Surrogate-model predictions

| Crystal | Theory | Remark | Work of separation [J/m^2] |
|---|---|---|---|
| cubic LaRh2 (110)/cubic SiGe (110) | surrogate r2SCAN+rVV10 | this method failed a lab check: work of separation | 3.37 |
| WC-type MoP (0001)/bct Pa (110) | surrogate r2SCAN+rVV10 | - | 5.03 |